| compound | space group | case | theory | VBM depth below vacuum [eV] |
|---|---|---|---|---|
| monoclinic VSi$_{2}$O$_{7}$ | P2$_{1}$, No. 4 | (100) slab, from the bulk band edges | ML-r2SCAN+U | 8.3 |
| monoclinic Cs$_{2}$Rb$_{3}$PuO$_{6}$ | C2/m, No. 12 | (001) slab, from the bulk band edges | ML-r2SCAN+U | 2.4 |
| triclinic C$_{10}$H$_{12}$ClNO$_{3}$S | P-1, No. 2 | (-121) slab, from the bulk band edges | ML-r2SCAN+rVV10 | 6.0 |
| orthorhombic Ba$_{2}$PN$_{3}$ | Cmce, No. 64 | (001) slab, from the bulk band edges | ML-r²SCAN | 2.7 |